AgNiSbSe3 (P212121), Ag on Ni's site; ML-r²SCAN with HSE06 band edges (remark: further charges may be stable); transition level above valence band (+1/0): 0.54 eV
ZrLi2Rb2SeS3 (P1); ML-r²SCAN+rVV10; predicted band gap: 3.17 eV
Hf4P3 (R3m), neutral P vacancy defect (VP), P-rich chemical potentials; ML-r²SCAN; formation energy: 3.75 eV
SrLaCuN2 (Cmce), at 300 K; ML-r²SCAN; isotopically pure lattice thermal conductivity: 4.2 W/(m K)
SnO monolayer/Mg(0001); ML-r²SCAN+rVV10 with HSE06 band edges (remark: this method failed a lab check); electron barrier: 1.48 eV
AgInHfS4 (P2/m); ML-r²SCAN; mean electron effective mass: 0.48 m_e
YNi3 contact to Si(110); ML-r²SCAN; interface energy: -0.53 J/m²
AlNi6Si (P4/mmm); ML-PBEsol + spin-orbit coupling; phonon-limited resistivity at 300 K: 24.5 μΩ cm
InGaSb (In fraction 0.0625)/InAlAs (In fraction 0.5625) heterojunction, coherently strained to (110)-oriented AlSb; ML-HSE06 + spin-orbit coupling (remark: this method failed a lab check); hole barrier from the first layer into the second: 0.67 eV
Ba4As2Se (Cc); ML-r²SCAN; electronic permittivity: 7.61
AuCu2Y4Sb8 (P-4m2); ML-r²SCAN; formation energy: -0.73 eV/atom
a-Sr0.69Ba0.21Ge0.1O1.1; ML-r²SCAN+rVV10 (remark: a learned potential made the glass); formation energy: -2.82 eV/atom